Estimates, from a fitted model

For each compound: ML-estimated elastic constant C44 [GPa]; ML-estimated formation energy [eV/atom]; ML-estimated thermal conductivity [W/(m K)]; ML-estimated volume per atom [Å³]
Cu0.96Au0.04 74, -0.01, 287, 12.0
In0.7Zn0.3 16.0, -0.04, 66, 23
BBr 4.35, -0.33, 5.7, 24
Ge0.05Sn0.95Te 17.8, -0.30, 2.18, 31
AgF5Ti 9.2, -2.8, 0.84, 14.2
Ce3Ni29Ge4B10 90, -0.42, 8.3, 11.0
Sb2Sn 26.1, -0.07, 14.5, 29
GeRe3 93, 0.06, 12.7, 14.5